# Properties predicted by machine learning (not calculations)

formula & symmetry & method & remark & result \\
\hline
a-Zr0.83La0.11Si0.06O0.816N0.753 & - & ML-r²SCAN+rVV10 & a learned potential made the glass & Young's modulus E 137 GPa \\
Ge1 H2 N1 O3 Rb3 & P-1 & ML-r²SCAN & - & electronic dielectric constant 2.66 \\